1. CuPd(110) bonded to Sn-terminated orthorhombic perovskite-type SrSnO3(010): ML-r2SCAN+rVV10 with HSE06 band edges electron barrier 1.27 eV
2. Mo(110) bonded to fluorite-type SrF2(111): ML-r2SCAN+rVV10 with HSE06 band edges electron barrier 2.86 eV
3. Pb(111) bonded to orthorhombic perovskite-type LaScO3(001): ML-r2SCAN+rVV10 with HSE06 band edges electron barrier 2.47 eV
4. Ni(111) bonded to rock salt-type KBr(110): ML-r2SCAN+rVV10 with HSE06 band edges electron barrier 2.10 eV
5. Ta(110) bonded to thortveitite-type Sc2Si2O7(111): ML-r2SCAN+rVV10 with HSE06 band edges electron barrier 1.85 eV
6. Cr(110) on Sn-ended SrSnO3(010) (orthorhombic perovskite structure): ML-r2SCAN+rVV10 with HSE06 band edges electron barrier 0.17 eV
7. TiN(001) bonded to Ca-terminated orthorhombic perovskite-type CaSnO3(010): ML-r2SCAN+rVV10 with HSE06 band edges electron barrier -0.17 eV
8. RuAl(110) bonded to zircon-type HfSiO4(100): ML-r2SCAN+rVV10 with HSE06 band edges electron barrier 2.71 eV
9. Hf(0001) bonded to C(111) (diamond type): ML-r2SCAN+rVV10 with HSE06 band edges electron barrier 4.00 eV
10. W(110) bonded to rock salt-type NaCl(001): ML-r2SCAN+rVV10 with HSE06 band edges electron barrier 2.62 eV
11. Pt3Sn(111) on SnO2(110) (rutile structure): ML-r2SCAN+rVV10 with HSE06 band edges electron barrier 0.15 eV
12. Ir(111) bonded to Si3N4(0001) (β-silicon nitride type): ML-r2SCAN+rVV10 with HSE06 band edges electron barrier 4.25 eV